Estimated by a model fitted to DFT

| Formula | Functional | Work of separation per unit area [J m⁻²] |
|---|---|---|
| KLaS₂(0001) [R3̄m] covered by SrS(100) [Fm3̄m] | ML-estimated r²SCAN+rVV10 | 0.2 |